Machine-learning estimates, not calculations

formula & space group & system & method & remark & result \\
\hline
tetragonal GeO2 & - & complex of a F_O substitution and an extra, interstitial nitrogen atom & estimated HSE06 & - & neutral binding energy 2.22 eV \\
3C-GaP & - & La_Ga substitution beside a carbon atom occupying a gallium site & estimated HSE06 & shallow levels aren't counted & energy of the +1/0 transition above the valence band top 1.53 eV \\
α-Al2O3 & - & copper at an aluminum site paired with the aluminum vacancy & estimated HSE06 & shallow levels aren't counted & transition level above valence band (0/-1) 1.48 eV \\
wurtzite AlN & P63mc & Si-on-N substitution and a single S atom replacing N side by side & ML-estimated HSE06 & shallow levels aren't counted & position of the 0/-1 level above the VBM 5.59 eV \\